Estimates from a network trained on simulations for possibly hypothetical materials (not first-principles results)

ML-DFT (r2SCAN) predicts that VPt3 on ZnS(001) has an energy per unit interface area of 1.33 J/m².
ML-DFT (r2SCAN) gives a neutral Ca monovacancy (VCa) in CaCu3Ir4O12 (Im-3, cubic) (Ca-rich growth conditions) an E_form of 6.34 eV.
ML-r2SCAN+U gives a neutral O vacancy in SrFeO3 (Pnma) (O-rich) an E_form of 0.73 eV.
ML-r2SCAN with HSE06 band edges gives a HfMo2/Si (001) Schottky junction, with Sr segregated at the interface (remark: this method failed a lab check) a barrier height ΦBn of 0.24 eV.